These calculated values have been blurred a little, so none is exact

[approximate HSE06] monoclinic HfO2 (P21/c), nearest-neighbour configuration of a single F interstitial and a single Ca atom replacing Hf (remark: Ca_Hf–F_i(-1) can rearrange into a lower defect; the host may rearrange around Ca_Hf–F_i(-1); Ca_Hf–F_i can rearrange into a lower defect): thermodynamic charge transition level (-1/-3) from the valence band = 2.09 eV
[approximate HSE06] θ-Al2O3, empty Al lattice site and Hf on the Al sublattice side by side: E(0/-1) − E_VBM = 1.71 eV
[approximate HSE06] alpha-quartz SiO2 (P3221), Sn on Si's site next to interstitial F (remark: Sn_Si–F_i(+1) can rearrange into a lower defect; Sn_Si–F_i can rearrange into a lower defect; the host may rearrange around Sn_Si–F_i(+1)): +1/0 thermodynamic level (from VBM) = 0.18 eV
[approximate DFT-HSE06] 4H-carborundum (#186), H at an interstitial site next to substitutional vanadium on the Si site: transition level above valence band (+1/0) = 1.79 eV